Surrogate-model predictions

ML-estimated HSE06 hybrid DFT predicts that Be on Mg's site next to Ga on Mg's site in MgO (Fm-3m) (remark: shallow levels aren't counted) has a trap level E_t − E_v (2+/+) of 0.06 eV.
ML-estimated r2SCAN meta-GGA gives Sr_{i} migration in calcium fluoride (CaF2) (No. 225) (fluorite-type, 2+ charge state) a migration barrier of 2.43 eV.
estimated HSE06 hybrid DFT predicts that a pair made of C on the Al site and N on the O site in theta-Al2O3 (No. 12) (remark: shallow levels aren't counted) has a trap level E_t − E_v (0/2−) of 5.51 eV.
ML-HSE06 hybrid DFT predicts that a pair made of As on the In site and interstitial C in zinc-blende InP (No. 216) (remark: shallow levels aren't counted) has a trap level E_t − E_v (+/0) of 0.64 eV.